Surrogate-model predictions

formula & theory & remark & result \\
\hline
Ir(001) on Ti2N(110) (anti-rutile structure) & surrogate r2SCAN+rVV10 & this method has passed no lab check, and failed one on pairs that react & separation work 5.2 J m-2 \\
Pt$_3$Sn(111) on a Ta-terminated TaN(0001) (tungsten carbide type) substrate & surrogate r2SCAN+rVV10 & this method has passed no lab check, and failed one on pairs that react & separation work 5.5 J m-2 \\
cubic AlP(110) on monoclinic ZrSe$_3$(001) & surrogate r2SCAN+rVV10 & - & ideal work of separation (W$_{sep}$) 0.4 J m-2 \\
pyrochlore Bi$_2$Ru$_2$O$_7$(100) on monoclinic BiVO$_4$(010) & surrogate r2SCAN+rVV10 & this method failed a lab check: work of separation & ideal work of separation (W$_{sep}$) 1.1 J m-2 \\
full-Heusler Co$_2$MnSn(100) on 3C-Ag(111) & surrogate r2SCAN+rVV10 & - & ideal work of separation (W$_{sep}$) 2.8 J m-2 \\
CuAu-type NbIr(101) on hexagonal Co(10$\bar{1}$0) & surrogate r2SCAN+rVV10 & - & ideal work of separation (W$_{sep}$) 4.5 J m-2 \\
cubic MgAg(110) on hexagonal MoP(0001) & surrogate r2SCAN+rVV10 & - & ideal work of separation (W$_{sep}$) 3 J m-2 \\
face-centered cubic Pt(100) on monoclinic BiScO$_3$(010) & surrogate r2SCAN+rVV10 & this method failed a lab check: work of separation & ideal work of separation (W$_{sep}$) 1.8 J m-2 \\
orthorhombic Zr$_3$AlN(001) on monoclinic MoO$_2$(010) & surrogate r2SCAN+rVV10 & - & ideal work of separation (W$_{sep}$) 2.9 J m-2 \\
cubic ZnS(110) on cubic KMgF$_3$(100) & surrogate r2SCAN+rVV10 & - & ideal work of separation (W$_{sep}$) 0.3 J m-2 \\
fcc Cu(100) on orthorhombic Gd$_3$NbO$_7$(010) & surrogate r2SCAN+rVV10 & this method failed a lab check: work of separation & ideal work of separation (W$_{sep}$) 0.9 J m-2 \\
Ca(111) on a zabuyelite-type Li$_2$CO$_3$(001) substrate & surrogate r2SCAN+rVV10 & this method failed a lab check: a work of adhesion's change between two substrates & separation work 0.5 J m-2 \\
MgCu2-type NdPt$_2$(110) on cubic Fe(100) & surrogate r2SCAN+rVV10 & - & ideal work of separation (W$_{sep}$) 3.3 J m-2 \\
La(111) on a HfO$_2$(210) (polar orthorhombic hafnia type) substrate & surrogate r2SCAN+rVV10 & this method failed a lab check: a work of adhesion's change between two substrates & separation work 1.8 J m-2 \\
Fdd2 PdF4(110) on Pnma SrZnO2(001) & surrogate r2SCAN+rVV10 & - & ideal work of separation (W$_{sep}$) 2.3 J m-2 \\
cubic MgAu(110) on tetragonal La$_2$Pd$_2$O$_5$(100) & surrogate r2SCAN+rVV10 & this method failed a lab check: work of separation & ideal work of separation (W$_{sep}$) 1.2 J m-2 \\